Surrogate-model predictions

Task: estimate the surrogate HSE06 result for N on C's site next to Pt on Si's site in 4H-SiC [P63mc] (remark: shallow levels aren't counted).
Answer: transition level above valence band (-1/-2) 2.6 eV